KTaO3/Ba0.5Ca0.5Sn0.75Ti0.25O3 interface, pseudomorphic on BaTiO3(001)
functional: an ML model of a dielectric-dependent hybrid+SOC
remark: this method failed a lab check
VBM of KTaO3 relative to Ba0.5Ca0.5Sn0.75Ti0.25O3: 0.28 eV